All values below are estimates from a machine-learned model of what the named method would give, not calculations or measurements. Some random noise has been added.

Result for a complex of one vacancy and two Bi and two Se on adjoining lattice sites in diamond-cubic Ge, ML-estimated HSE06 hybrid DFT level, vacancy-dopant cluster binding energy (amount by which the neutral cluster lies below all its isolated neutral parts): 7.6 eV.
The entry for one B atom in place of a host Si atom at an interface site in the Zr3Au (relaxed from COD 1510331)/Si(110) stack (remark: an idealized interface) records the ML-estimated r2SCAN meta-GGA segregation energy per atom (most stable interface position minus a position inside the semiconductor) as -0.5 eV.
Our ML-estimated HSE06 hybrid DFT estimate of the binding energy E_b (neutral defects, > 0 is attractive) for Re on Si's site next to interstitial Co in diamond cubic Si (Fd-3m) is 2.0 eV.
ML-estimated HSE06 hybrid DFT predicts the binding energy (energy cost of separating the pair) for neutral defects for Sc on Si's site next to interstitial Sc in diamond cubic Si (Fd-3m) to be 2.23 eV.
Note that the ML-estimated HSE06 hybrid DFT binding energy (positive if they attract) (between neutral defects) for substitutional ruthenium paired with carbon at an interstitial site in diamond cubic Si is 1.7 eV.
In the ML-estimated HSE06 hybrid DFT description of a Br–Cd defect pair (Br_Ge–Cd_Ge) in diamond-cubic Ge (Fd3̄m, cubic), the association energy for neutral pair from neutral constituents (energy released on pairing) is 2.3 eV.
If you need the dopant segregation energy (best interface site relative to the semiconductor interior, negative if the interface is preferred) for an interstitial N atom placed at the ZrGe-on-Si(001) interface (remark: an idealized interface), ML-estimated r2SCAN meta-GGA gives -2.2 eV.
In the ML-estimated HSE06 hybrid DFT description of interstitial Au trapped by the vacancy-centred InV cluster in diamond cubic Si (remark: all defects neutral), the incremental interstitial binding energy is 4.9 eV.
Q: What is the ML-estimated r2SCAN meta-GGA work of adhesion (energy per area to part the interface into relaxed surfaces, leaving the impurity where the energy is lower) for the AgMg(110)-on-orthorhombic perovskite-structured LaScO3(100) interface carrying 2/3 ML of B (remark: not checked against measurements)? A: 1.2 J m-2.
The value we adopt for the ML-estimated r2SCAN meta-GGA bulk-to-interface transfer energy (dopant energy at the best interface site minus that in the semiconductor) of an interstitial vanadium atom at the interface between TaN and Ge(111) (remark: an idealized interface) is about -3.8 eV.
The value we adopt for the ML-estimated r2SCAN meta-GGA segregation energy (final minus initial energy as the dopant leaves the semiconductor interior for the best interface site) of the S_Si substitutional defect where Au2Ga meets Si(001) (remark: an idealized interface) is -2.07 eV.
The ML-estimated r2SCAN+rVV10 data give the interfacial work of separation for the RuAl(110)/rhombohedral MoB2-structured MoB2(10-14) stack with 0.56 ML of Al between the layers (remark: this method has passed no lab check, and failed one on pairs that react) as about 3.0 J m-2.
ML-estimated r2SCAN meta-GGA segregation energy for one Ru atom in an interstitial position at the junction of a-Zr0.6Tm0.4O1.54N0.17 and Si(001) (remark: an idealized interface; a learned potential made the glass): -1.22 eV.
The entry for the P_Si substitutional defect at the plane of contact between Eu and Si(001) (remark: an idealized interface) records the ML-estimated r2SCAN meta-GGA interfacial segregation energy (energy at the preferred interface site, taking the semiconductor interior as zero) as -1.6 eV.
Estimated dopant segregation energy (best interface site relative to the semiconductor interior, negative if the interface is preferred) for an interface between HfSi2 and Ge(110) containing a single Co interstitial (remark: an idealized interface) (ML-estimated r2SCAN meta-GGA): -3.4 eV.
For reference, the ML-estimated r2SCAN+rVV10 relaxed interfacial work of separation for a layer of CuPd(110) on a substrate of anti-anatase-structured Mo2N(001) with a sheet density of 1.1e15 Al atoms per cm² sandwiched between them (remark: this method has passed no lab check, and failed one on pairs that react) is 3.77 J m-2.
